Rough figures, taken from calculations and perturbed at random

crystal  space group  case  functional  remark  result
bulk 2H-molybdenum disulphide  #194  zinc diffusing interstitially, charge state 0  approximate DFT-HSE06  -  migration barrier (within the (0 0 1) plane) 0.98 eV
monoclinic zirconium dioxide  #14  vacancy-assisted diffusion of substitutional scandium on zirconium sites, charge state -5  approximate DFT-r2SCAN  The guest and the vacancy have formal charges of one sign, so they may repel, and be kept together only by the definition  migration barrier (along [0 0 1]) 2.48 eV
zinc blende cadmium telluride  #216  nickel diffusing interstitially, charge state 0  approximate DFT-r2SCAN  The lowest form's or the saddle's largest moves, in the smaller cell and then in HSE06, add up to over 0.8 Å, so HSE06's value is less sure  migration barrier (in all three dimensions) 0.15 eV
rutile tin dioxide  #136  magnesium diffusing interstitially, charge state +2  approximate DFT-r2SCAN  -  migration barrier (along [0 0 1]) 0.41 eV
TaC  Fm-3m  Ti migration by the vacancy mechanism, rock-salt, on Ta's site, paired with a vacancy of Ta  approximate DFT-r2SCAN  The lowest form has the vacancy as far from the guest as the definition allows, so they may repel, and be kept together only by the definition  migration barrier (in all three dimensions) 5.31 eV
zinc blende indium phosphide  #216  vacancy-assisted diffusion of substitutional aluminum on indium sites, charge state -3  approximate DFT-r2SCAN  -  migration barrier (in all three dimensions) 2.71 eV
α-quartz silica  #154  iron diffusing interstitially, charge state +2, unpaired electrons: 4  approximate DFT-HSE06  -  migration barrier (along [0 0 1]) 0.17 eV
C  Fd-3m  Ge migration by the interstitial mechanism, diamond-cubic, charge +2  approximate DFT-r2SCAN  -  migration barrier (in all three dimensions) 4.87 eV
bulk 2H-tungsten disulfide  #194  boron diffusing interstitially, charge state -1  approximate DFT-r2SCAN  -  migration barrier (within the (0 0 1) plane) 1.37 eV
Sc2O3  Ia-3  In migration by the interstitial mechanism, bixbyite, charge +1  approximate DFT-r2SCAN  -  migration barrier (in all three dimensions) 1.57 eV
BAs  F-43m  Ge migration by the vacancy mechanism, zinc-blende, on B's site, paired with a vacancy of B, charge -2  approximate DFT-r2SCAN  -  migration barrier (in all three dimensions) 4.05 eV
polar orthorhombic hafnia  #29  aluminum diffusing interstitially, charge state +3  approximate DFT-r2SCAN  1 of the search's elastic bands or relaxations gave no result, which could hide a lower path  migration barrier (along [0 0 1]) 2.33 eV
GaAs  F-43m  Mg migration by the vacancy mechanism, zinc-blende, on Ga's site, paired with a vacancy of Ga, charge -4  approximate DFT-r2SCAN  The guest and the vacancy have formal charges of one sign, so they may repel, and be kept together only by the definition; In r2SCAN a form with the empty site further from the guest, or the host further rearranged, lies up to 0.2 eV below the lowest compact form; The r2SCAN search in 216 sites also met a path whose top is at only about 1.8 eV  migration barrier (in all three dimensions) 2.06 eV
wurtzite beryllium oxide  #186  sulfur diffusing interstitially, charge state -2  approximate DFT-r2SCAN  -  migration barrier (in all three dimensions) 3.59 eV
hexagonal boron nitride  #194  copper diffusing interstitially, charge state 0, unpaired electrons: 1  approximate DFT-r2SCAN  -  migration barrier (within the (0 0 1) plane) 0.08 eV
rhombohedral yttrium oxyfluoride  #166  vacancy-assisted diffusion of substitutional iron on yttrium sites, charge state -3, unpaired electrons: 5  approximate DFT-r2SCAN  -  migration barrier (within the (0 0 1) plane) 3.4 eV
AlN  P63mc  La migration by the vacancy mechanism, wurtzite, on Al's site, paired with a vacancy of Al, charge -3  approximate DFT-HSE06  -  migration barrier (within the (0 0 1) plane) 3.21 eV
ZrN  Fm-3m  Nb migration by the vacancy mechanism, rock-salt, on Zr's site, paired with a vacancy of Zr  approximate DFT-r2SCAN  -  migration barrier (in all three dimensions) 4.34 eV
bcc molybdenum  #229  vacancy-assisted diffusion of substitutional germanium on molybdenum sites  approximate DFT-r2SCAN  -  migration barrier (in all three dimensions) 1.56 eV
Ge  Fd-3m  vanadium migration by the interstitial mechanism, diamond-cubic, charge +1, unpaired electrons: 4  approximate DFT-HSE06  -  migration barrier (in all three dimensions) 0.9 eV
TiSi2  Fddd  F migration by the interstitial mechanism, C54  approximate DFT-r2SCAN  -  migration barrier (along [3 0 -1]) 0.21 eV
zinc blende ZnTe  #216  titanium diffusing interstitially, charge state +1, unpaired electrons: 3  approximate DFT-r2SCAN  -  migration barrier (in all three dimensions) 1.25 eV
ordered crystalline IGZO  #10  tungsten diffusing interstitially, charge state +4  approximate DFT-HSE06  In r2SCAN a form with the displaced host atom further from the guest, or the host further rearranged, lies up to 0.8 eV below the lowest compact form  migration barrier (along [0 1 0]) 1.09 eV
α-quartz germania  #152  bromine diffusing interstitially, charge state +1  approximate DFT-r2SCAN  -  migration barrier (along [0 0 1]) 0.84 eV